Wherever a method is named below, the value is a machine-learned estimate of what it would give, not a calculation or measurement. Some random noise has been added.

If you need the neutral complex binding energy for Si with substitutional B sitting right next to a substitutional Cl atom, surrogate HSE06 gives 1.5 eV.
Our surrogate r2SCAN estimate of the separation energy per unit area (after relaxation, impurity kept on the side that minimizes the energy) for the Ti(0001)-on-VSi-ended A15-type V3Si(001) interface carrying an amount of Cl equivalent to 1/2 ML (remark: not checked against measurements) is 0.8 J/m2.
Modelling a single Hf interstitial as a nearest neighbour of Mo occupying one Si site in Si with surrogate HSE06, one finds that the binding energy (energy released when two neutral defects form a neutral pair) is about 2.3 eV.
Note on substitutional P on the Ge site sitting between the Na (bcc) film and the Ge(110) surface (remark: an idealized interface): segregation energy (negative when the best interface site is more stable than a site inside the semiconductor) with surrogate r2SCAN is about -1.47 eV.
Next is Sc substituting for Ca in the first coordination shell of an interstitial Ta atom in CaF2 (Fm-3m), where surrogate HSE06 puts the binding energy (separated minus paired, all defects neutral) at about 0.2 eV.
For the Na(110)/B-ended rhombohedral MoB2-type MoB2(0001) interface with 1/3 ML of Zr (remark: this method has passed no lab check, and failed one on pairs that react), the work of separation (relaxed, with the impurity staying on whichever surface gives the lower energy) expected from surrogate r2SCAN+rVV10 is about 1.9 J/m².
The surrogate HSE06 prediction for the binding energy (cost of moving the two defects far apart, all species neutral) of Sb occupying one Ge site and Br occupying one O site on neighbouring sites in quartz-type GeO2 is about 1.0 eV.
What does surrogate r2SCAN give for the interface segregation energy (referenced to the dopant inside the semiconductor, negative if the best interface site attracts it) of an interstitial C atom located at the Si(001)/amorphous SiO2 boundary (remark: an idealized interface; a learned potential made the glass)? -0.82 eV.
For a single vanadium atom replacing Si adjacent to F substituting for Ge in SiGe, ordered as zinc blende (the real alloy is random), the pair binding strength (energy by which the neutral pair lies below its separate neutral constituents) at the surrogate HSE06 level of theory is 2.5 eV.
Density functional theory with surrogate HSE06 puts the defect-pair binding energy (all species neutral, positive for attraction) for Au substituting for Zn adjacent to an extra Fe atom between lattice sites in wurtzite ZnO at about 3.2 eV.
Note on the defect in Ge (Fd-3m) made by adding an extra Al atom between lattice sites to a monovacancy with three In substituted in its first shell: trap binding energy (last interstitial only, all species neutral, positive if trapped) with surrogate HSE06 is about 2.7 eV.
The value we adopt for the surrogate r2SCAN segregation energy (final minus initial energy as the dopant leaves the semiconductor interior for the best interface site) of Sn occupying one Si site where Ag meets SiGe(001) (remark: an idealized interface) is -0.3 eV.
For a single B2V defect in silicon (remark: all defects neutral), surrogate HSE06 gives the total binding energy as about 1.28 eV.
Q: What is the surrogate r2SCAN relaxed work of separation (impurity left on the energetically preferred surface) for the interface between Ru(0001) and MgGa2O4(001) (spinel structure) containing a sheet density of 1.2e15 F atoms per cm² (remark: not checked against measurements)? A: 0.3 J/m².
Next is the B_i defect immediately neighbouring one Ta atom in an interstitial position in crystalline InGaZnO4, with Ga and Zn ordered in rows, where surrogate HSE06 puts the neutral binding energy (referenced to the two isolated neutral defects, positive if pairing is favoured) at -0.5 eV.
When Hf-ended aluminium diboride-type HfB2(0001) covered first with S at 9.8 atoms per nm² and then with Sb(0001) (remark: this method has passed no lab check, and failed one on pairs that react) is treated with surrogate r2SCAN+rVV10, the work of separation (relaxed separated slabs minus the joined interface, per unit area, with the impurity on its preferred side) is about 0.26 J/m2.
According to surrogate r2SCAN, the energy of segregation (dopant at the optimal interface site minus dopant in the semiconductor) for a single Cl interstitial in the interfacial region of Yb/SiGe(110) (remark: an idealized interface) equals about -5.4 eV.
